# Surrogate-model predictions for known or invented materials (not first-principles results)

We ran an ML model of a dielectric-dependent hybrid + SOC on the BiAl0.75Ga0.25O3–Sr0.5Pb0.5Hf0.5Ti0.5O3 heterointerface, pseudomorphic on SrZrO3(001) (remark: this method failed a lab check) and found that its CBO (Sr0.5Pb0.5Hf0.5Ti0.5O3 − BiAl0.75Ga0.25O3) is 0.9 eV. We ran an ML model of a dielectric-dependent hybrid + SOC on CaHfO3/SrZr0.25Sn0.75O3 on SrTiO3(001) (remark: this method failed a lab check) and found that its CBO (SrZr0.25Sn0.75O3 − CaHfO3) is -1.3 eV. When the BiAl0.25Y0.75O3–SrZr0.75Ge0.25O3 heterointerface, pseudomorphic on GdScO3(001) is calculated with an ML model of a dielectric-dependent hybrid + SOC (remark: this method failed a lab check), the CBO (SrZr0.75Ge0.25O3 − BiAl0.25Y0.75O3) is 1.2 eV. When the β-Al1.5Ga0.5O3–β-Al0.75In0.5Ga0.75O3 heterointerface, pseudomorphic on β-Ga2O3(010) is calculated with an ML model of a dielectric-dependent hybrid + SOC (remark: this method failed a lab check), the CBO (β-Al0.75In0.5Ga0.75O3 − β-Al1.5Ga0.5O3) is -1.5 eV. When the SrZrO3–BaSnO3 heterointerface, pseudomorphic on LaIn0.25Y0.75O3(001) is calculated with an ML model of a dielectric-dependent hybrid + SOC (remark: this method failed a lab check), the CBO (BaSnO3 − SrZrO3) is -2.9 eV. When the LaYO3–LaLuO3 heterointerface, pseudomorphic on PbZr0.5Hf0.5O3(001) is calculated with an ML model of a dielectric-dependent hybrid + SOC (remark: this method failed a lab check), the CBO (LaLuO3 − LaYO3) is 0.0 eV. When the KTa0.25Sb0.75O3–K0.5Ag0.5SbO3 heterointerface, pseudomorphic on La0.5Bi0.5Al0.5Sc0.5O3(001) is calculated with an ML model of a dielectric-dependent hybrid + SOC (remark: this method failed a lab check), the CBO (K0.5Ag0.5SbO3 − KTa0.25Sb0.75O3) is -1.4 eV. We ran an ML model of a dielectric-dependent hybrid + SOC on the NaTa0.25Nb0.75O3–SrTiO3 heterointerface, pseudomorphic on LaGaO3(001) (remark: this method failed a lab check) and found that its CBO (SrTiO3 − NaTa0.25Nb0.75O3) is 0.3 eV. We ran an ML model of a dielectric-dependent hybrid + SOC on the PbHfO3–BaHf0.75Sn0.25O3 heterointerface, pseudomorphic on La0.5Bi0.5In0.5Y0.5O3(001) (remark: this method failed a lab check) and found that its CBO (BaHf0.75Sn0.25O3 − PbHfO3) is 1.6 eV. We ran an ML model of a dielectric-dependent hybrid + SOC on the β-Al1.25In0.25Ga0.5O3–β-AlIn0.5Ga0.5O3 heterointerface, pseudomorphic on β-Ga2O3(001) (remark: this method failed a lab check) and found that its CBO (β-AlIn0.5Ga0.5O3 − β-Al1.25In0.25Ga0.5O3) is -0.5 eV. We ran an ML model of a dielectric-dependent hybrid + SOC on Sr0.5Ca0.5HfO3/BaSn0.25Ti0.75O3 on LaSc0.25In0.75O3(001) (remark: this method failed a lab check) and found that its CBO (BaSn0.25Ti0.75O3 − Sr0.5Ca0.5HfO3) is -2.5 eV. When the Ca0.5Pb0.5Zr0.5Hf0.5O3–KTaO3 heterointerface, pseudomorphic on KTaO3(001) is calculated with an ML model of a dielectric-dependent hybrid + SOC (remark: this method failed a lab check), the CBO (KTaO3 − Ca0.5Pb0.5Zr0.5Hf0.5O3) is -1.8 eV. We ran an ML model of a dielectric-dependent hybrid + SOC on the PbTi0.25Ge0.75O3–PbTi0.5Ge0.5O3 heterointerface, pseudomorphic on KTaO3(001) (remark: this method failed a lab check) and found that its CBO (PbTi0.5Ge0.5O3 − PbTi0.25Ge0.75O3) is 0.7 eV. When the β-AlIn0.5Ga0.5O3–β-Al0.25In0.5Ga1.25O3 heterointerface, pseudomorphic on β-Al0.25Ga1.75O3(010) is calculated with an ML model of a dielectric-dependent hybrid + SOC (remark: this method failed a lab check), the CBO (β-Al0.25In0.5Ga1.25O3 − β-AlIn0.5Ga0.5O3) is -0.3 eV. When the β-In0.25Ga1.75O3–β-Al1.25Ga0.75O3 heterointerface, pseudomorphic on β-AlIn0.5Ga0.5O3(−201) is calculated with an ML model of a dielectric-dependent hybrid + SOC (remark: this method failed a lab check), the CBO (β-Al1.25Ga0.75O3 − β-In0.25Ga1.75O3) is 1.0 eV. When the β-Ga2O3–β-AlIn0.25Ga0.75O3 heterointerface, pseudomorphic on β-Al1.25In0.25Ga0.5O3(−201) is calculated with an ML model of a dielectric-dependent hybrid + SOC (remark: this method failed a lab check), the CBO (β-AlIn0.25Ga0.75O3 − β-Ga2O3) is 0.6 eV. We ran an ML model of a dielectric-dependent hybrid + SOC on the β-Al1.25In0.5Ga0.25O3–β-Al0.75Ga1.25O3 heterointerface, pseudomorphic on β-In0.5Ga1.5O3(010) (remark: this method failed a lab check) and found that its CBO (β-Al0.75Ga1.25O3 − β-Al1.25In0.5Ga0.25O3) is 0.2 eV. When the β-Al0.75In0.25GaO3–β-Al0.75Ga1.25O3 heterointerface, pseudomorphic on β-Al1.25In0.5Ga0.25O3(010) is calculated with an ML model of a dielectric-dependent hybrid + SOC (remark: this method failed a lab check), the CBO (β-Al0.75Ga1.25O3 − β-Al0.75In0.25GaO3) is 0.2 eV. When the Sr0.5Pb0.5Zr0.75Ti0.25O3–PbSn0.5Ti0.5O3 heterointerface, pseudomorphic on BiAl0.75Ga0.25O3(001) is calculated with an ML model of a dielectric-dependent hybrid + SOC (remark: this method failed a lab check), the CBO (PbSn0.5Ti0.5O3 − Sr0.5Pb0.5Zr0.75Ti0.25O3) is -0.3 eV. We ran an ML model of a dielectric-dependent hybrid + SOC on β-Al0.75Ga1.25O3/β-In0.25Ga1.75O3 on β-Al2O3(010) (remark: this method failed a lab check) and found that its CBO (β-In0.25Ga1.75O3 − β-Al0.75Ga1.25O3) is -1.1 eV. We ran an ML model of a dielectric-dependent hybrid + SOC on the β-AlIn0.5Ga0.5O3–β-Al1.5In0.25Ga0.25O3 heterointerface, pseudomorphic on β-Ga2O3(001) (remark: this method failed a lab check) and found that its CBO (β-Al1.5In0.25Ga0.25O3 − β-AlIn0.5Ga0.5O3) is 0.8 eV. We ran an ML model of a dielectric-dependent hybrid + SOC on the K0.5Na0.5TaO3–Sr0.5Pb0.5ZrO3 heterointerface, pseudomorphic on SrHf0.25Ti0.75O3(001) (remark: this method failed a lab check) and found that its CBO (Sr0.5Pb0.5ZrO3 − K0.5Na0.5TaO3) is 1.3 eV. When the BaTiO3–La0.5Bi0.5AlO3 heterointerface, pseudomorphic on SrTiO3(001) is calculated with an ML model of a dielectric-dependent hybrid + SOC (remark: this method failed a lab check), the CBO (La0.5Bi0.5AlO3 − BaTiO3) is 1.0 eV. We ran an ML model of a dielectric-dependent hybrid + SOC on the BaHf0.5Ge0.5O3–BiSc0.75In0.25O3 heterointerface, pseudomorphic on CaZrO3(001) (remark: this method failed a lab check) and found that its CBO (BiSc0.75In0.25O3 − BaHf0.5Ge0.5O3) is -1.6 eV.